Estimates for ideal, clean interfaces

We ran ML-predicted r2SCAN+rVV10 on Fm-3m Pb(100)/P42/mnm IrO2(110) and found that its separation work is 1.8 J m⁻².

We ran ML-predicted r2SCAN+rVV10 on Mo(110) on top of V2C(111) (ζ-Fe2N type) (remark: this method has passed no lab check, and failed one on pairs that react) and found that its ideal work of separation (W_sep) is 4.5 J m⁻².

We ran ML-predicted r2SCAN+rVV10 on Ce(001) on top of HfSi2(101) (C49 type) (remark: this method has passed no lab check, and failed one on pairs that react) and found that its ideal work of separation (W_sep) is 2.9 J m⁻².

We ran ML-predicted r2SCAN+rVV10 on P63/mmc Re(10-11) on Cmc21 ZrGeTe4(010) (remark: this method failed a lab check: work of separation) and found that its separation work is 2.3 J m⁻².

When I-42m V3S(101) on Pnma Nb2C(100) is calculated with ML-predicted r2SCAN+rVV10, the separation work is 4.3 J m⁻².

We ran ML-predicted r2SCAN+rVV10 on Ta(110) on top of Sn-terminated SrSnO3(010) (orthorhombic perovskite type) (remark: this method failed a lab check: a work of adhesion's change between two substrates) and found that its ideal work of separation (W_sep) is 3.9 J m⁻².

When Immm V3B4(001)/I4/mmm Sr4P2O(101) is calculated with ML-predicted r2SCAN+rVV10 (remark: this method failed a lab check: work of separation), the separation work is 1.4 J m⁻².

We ran ML-predicted r2SCAN+rVV10 on P6/mmm FeSn(10-10)/Pm-3m BaNbO3(110) and found that its separation work is 1 J m⁻².

We ran ML-predicted r2SCAN+rVV10 on Pnma TiSi(210)/Pbcn Mo2C(010) and found that its separation work is 4 J m⁻².

When P4/mmm MnPt(110)/P63mc MoN(10-11) is calculated with ML-predicted r2SCAN+rVV10, the separation work is 3.1 J m⁻².

When F-43m ErAuSn(110) on F-43m ScPtSb(110) is calculated with ML-predicted r2SCAN+rVV10, the separation work is 3.1 J m⁻².

We ran ML-predicted r2SCAN+rVV10 on Fd-3m ZnCr2O4(100)/P63mc InN(11-20) and found that its separation work is 2.3 J m⁻².